Estimated by a model fitted to DFT

| Compound | Functional | Remark | Result |
|---|---|---|---|
| cubic ZrRu (110) on a rhombohedral AlF3 (01-12) substrate | ML-predicted r2SCAN+rVV10 | this method failed a lab check: work of separation | work of separation per unit area 1.04 J m-2 |
| Ti (0001)/Hf-terminated orthorhombic perovskite-structured SrHfO3 (101) | ML-predicted r2SCAN+rVV10 | this method failed a lab check: a work of adhesion's change between two substrates | interface separation energy 2.19 J m-2 |
| cubic Ag (110) on a hexagonal GaS (0001) substrate | ML-predicted r2SCAN+rVV10 | this method failed a lab check: work of separation | work of separation per unit area 0.6 J m-2 |
| I4/mcm Mo2B(001) on P21/c Pd7Se2(001) | ML-predicted r2SCAN+rVV10 | - | work of separation per unit area 4.17 J m-2 |
| Im-3m Mo(100) on P42/nmc HfO2(101) | ML-predicted r2SCAN+rVV10 | this method failed a lab check: work of separation | work of separation per unit area 2.32 J m-2 |
| rhombohedral RbDyS2 (0001) on a hexagonal CdS (10-10) substrate | ML-predicted r2SCAN+rVV10 | - | work of separation per unit area 0.34 J m-2 |
| cubic PdCu3 (100) on a hexagonal MoN (10-10) substrate | ML-predicted r2SCAN+rVV10 | - | work of separation per unit area 3.13 J m-2 |
| hexagonal Ta4AlC3 (0001) on a tetragonal In (101) substrate | ML-predicted r2SCAN+rVV10 | - | work of separation per unit area 3.09 J m-2 |
| hexagonal Zr (0001) on a hexagonal Y5Ge3 (10-10) substrate | ML-predicted r2SCAN+rVV10 | - | work of separation per unit area 2.91 J m-2 |
| Ni (001)/B-terminated aluminium diboride-structured VB2 (0001) | ML-predicted r2SCAN+rVV10 | this method has passed no lab check, and failed one on pairs that react | interface separation energy 5.17 J m-2 |
| CuAu(101) on Ca-ended CaTiO3(010) (orthorhombic perovskite structure) | ML-predicted r2SCAN+rVV10 | this method failed a lab check: a work of adhesion's change between two substrates | interface separation energy 0.91 J m-2 |
| Im-3m Cr(100) on R-3m GeSb2Te4(0001) | ML-predicted r2SCAN+rVV10 | this method failed a lab check: work of separation | work of separation per unit area 1.73 J m-2 |
| Fm-3m CaS(100) on Cmcm InI(111) | ML-predicted r2SCAN+rVV10 | - | work of separation per unit area 0.44 J m-2 |
| tetragonal MgTa2O6 (100) on a rhombohedral AgScO2 (01-12) substrate | ML-predicted r2SCAN+rVV10 | - | work of separation per unit area 0.89 J m-2 |
| K (110)/pseudobrookite-structured Ta3N5 (110) | ML-predicted r2SCAN+rVV10 | this method failed its lab check | interface separation energy 1.02 J m-2 |
| orthorhombic Y4C5 (100) on a hexagonal GaS (0001) substrate | ML-predicted r2SCAN+rVV10 | this method failed a lab check: work of separation | work of separation per unit area 0.86 J m-2 |
| hexagonal YCu5 (10-10) on an orthorhombic AlGaN2 (100) [wurtzite (11-20)] substrate | ML-predicted r2SCAN+rVV10 | this method failed a lab check: work of separation | work of separation per unit area 2.32 J m-2 |
| orthorhombic Ir2Si (010) on a cubic HfB12 (100) substrate | ML-predicted r2SCAN+rVV10 | - | work of separation per unit area 4.46 J m-2 |
| orthorhombic ZrSi (010) on a cubic Cu3TaS4 (100) substrate | ML-predicted r2SCAN+rVV10 | this method failed a lab check: work of separation | work of separation per unit area 1.26 J m-2 |
| hexagonal Nb3Se4 (10-10) on a cubic CoAl (110) substrate | ML-predicted r2SCAN+rVV10 | - | work of separation per unit area 1.69 J m-2 |
| hexagonal NbN (10-11) on an orthorhombic Cu3Sn (021) substrate | ML-predicted r2SCAN+rVV10 | - | work of separation per unit area 3.01 J m-2 |
| cubic YPd3 (110) on a cubic InP (110) substrate | ML-predicted r2SCAN+rVV10 | this method failed a lab check: work of separation | work of separation per unit area 2.47 J m-2 |
| cubic LaZn (100) on an orthorhombic CsO (011) substrate | ML-predicted r2SCAN+rVV10 | this method failed a lab check: work of separation | work of separation per unit area 0.3 J m-2 |
| orthorhombic SrCaSn (100) on a tetragonal GdVO4 (110) substrate | ML-predicted r2SCAN+rVV10 | - | work of separation per unit area 1.07 J m-2 |